All results below come from a machine-learned surrogate that estimates what the named method would give; none is a calculation or measurement. Some random noise has been added.

ML-predicted HSE puts the binding energy (positive if they attract) (between neutral defects) for Ag on Ge's site next to interstitial vanadium in diamond-cubic Ge (Fd-3m) at 1.8 eV.
Q: What is the ML-predicted HSE E_bind for neutral defects (positive means attraction) for La on Ge's site next to Ru on Ge's site in zinc-blende SiGe (F-43m, an ordered alloy)? A: about 1.2 eV.
Within ML-predicted HSE, the binding energy (positive if they attract) (between neutral defects) for the Ta_i–Zn_i center in zinc-blende Si0.5Ge0.5 (F-43m, #216, ordered alloy) comes to 1.0 eV.
In the case of a defect pair of chlorine at a substitutional site and aluminum at a substitutional site in elemental silicon-I, the binding energy for neutral defects (energy cost of separating the pair) from ML-predicted HSE is 2.2 eV.
The value we adopt for the ML-predicted HSE complex binding energy for neutral pair from neutral constituents (isolated defects minus complex) of antimony substituting for germanium adjacent to yttrium substituting for silicon in zincblende SiGe (F-43m, modeled as an ordered alloy) is 1.9 eV.
Within ML-predicted HSE, the association energy (neutral pair from neutral constituents, isolated defects minus complex) for barium replacing silicon adjacent to an interstitial vanadium atom in zinc blende SiGe (F-43m, atomically ordered alloy) comes to about 1.9 eV.
Within the ML-predicted HSE approximation, the binding energy Eb for neutral defects (positive means attraction) for a defect pair of a Cr dopant on a Si site and Pd in an interstitial position in zinc-blende Si₀.₅Ge₀.₅ (an ordered alloy) takes the value 1.58 eV.
For a pair made of a manganese interstitial and an iron interstitial (Mnᵢ–Feᵢ) in Ge (germanium), the binding energy (> 0 is attractive) for neutral pair from neutral constituents at the ML-predicted HSE level of theory is 2.0 eV.
